Estimates for ideal, clean interfaces

Q: What does estimated r²SCAN+rVV10 give for a film of cubic PdGa (100) on tetragonal V$_{5}$Si$_{3}$ (100)?
A: The ideal work of separation (W$_{sep}$) is 3.77 J/m2.

Q: What does estimated r²SCAN+rVV10 give for a film of orthorhombic PtGe$_{2}$ (110) on cubic CdTe (100) (remark: this method failed a lab check: work of separation)?
A: The ideal work of separation (W$_{sep}$) is 0.51 J/m2.